{"formula": "orthorhombic Y₃Ge₄ (001)/cubic radium (100) interface", "xc": "ML-r2SCAN+rVV10", "remark": "this method failed a lab check", "work of separation [J m⁻²]": 1.28}
{"formula": "tetragonal copper dialuminide (101)/cubic niobium (110) interface", "xc": "ML-r2SCAN+rVV10", "remark": "this method failed a lab check", "work of separation [J m⁻²]": 3.69}
{"formula": "Pm-3m SrHg(100) on R-3m RbSmS2(0001)", "xc": "ML-r2SCAN+rVV10", "remark": "this method failed a lab check", "work of separation [J m⁻²]": 0.22}
{"formula": "hexagonal cobalt (101̄1)/orthorhombic AlGaN₂ (010) [wurtzite (10-10)] interface", "xc": "ML-r2SCAN+rVV10", "remark": "this method failed a lab check", "work of separation [J m⁻²]": 2.61}
{"formula": "orthorhombic germanium monosulfide (100)/orthorhombic yttrium monosilicide (001) interface", "xc": "ML-r2SCAN+rVV10", "remark": "this method failed a lab check", "work of separation [J m⁻²]": 1.17}
{"formula": "tetragonal Ta₃B₂ (100)/orthorhombic Fe₃Al₂Si₄ (010) interface, lattice match 3", "xc": "ML-r2SCAN+rVV10", "remark": "this method failed a lab check", "work of separation [J m⁻²]": 4.60}
{"formula": "cubic copper (100)/tetragonal InGaP₂ (100) [zincblende (110)] interface", "xc": "ML-r2SCAN+rVV10", "remark": "this method failed a lab check", "work of separation [J m⁻²]": 1.91}
{"formula": "hexagonal lithium peroxide (112̄0)/orthorhombic disilicon dinitride oxide (100) interface, lattice match 3", "xc": "ML-r2SCAN+rVV10", "remark": "this method failed a lab check", "work of separation [J m⁻²]": 2.75}
{"formula": "trigonal Ag₂BaS₂ (0001)/cubic barium oxide (100) interface", "xc": "ML-r2SCAN+rVV10", "remark": "this method failed a lab check", "work of separation [J m⁻²]": 0.84}
{"formula": "monoclinic HZO (102) [ferroelectric hafnia (210)]/cubic barium stannate (100) interface", "xc": "ML-r2SCAN+rVV10", "remark": "this method failed a lab check", "work of separation [J m⁻²]": 2.05}
{"formula": "tetragonal pentavanadium trisilicide (110)/rhombohedral zinc hexafluorostannate (011̄2) interface", "xc": "ML-r2SCAN+rVV10", "remark": "this method failed a lab check", "work of separation [J m⁻²]": 2.32}
{"formula": "hexagonal magnesium (101̄1)/rhombohedral RbSmS₂ (101̄4) interface", "xc": "ML-r2SCAN+rVV10", "remark": "this method failed a lab check", "work of separation [J m⁻²]": 0.53}
{"formula": "cubic tantalum nitride (100)/orthorhombic silver metagermanate (001) interface", "xc": "ML-r2SCAN+rVV10", "remark": "this method failed a lab check", "work of separation [J m⁻²]": 2.78}
{"formula": "trigonal titanium diselenide (0001)/tetragonal CdZnTe₂ (001) [zincblende (100)] interface, lattice match 3", "xc": "ML-r2SCAN+rVV10", "remark": "this method failed a lab check", "work of separation [J m⁻²]": 0.29}
{"formula": "Fm-3m Ca(110) on R-3m TlSbTe2(10-11)", "xc": "ML-r2SCAN+rVV10", "remark": "this method failed a lab check", "work of separation [J m⁻²]": 2.06}
{"formula": "monoclinic Y₂MoO₆ (100)/tetragonal copper gallium sulfide (101) interface", "xc": "ML-r2SCAN+rVV10", "remark": "this method failed a lab check", "work of separation [J m⁻²]": 0.90}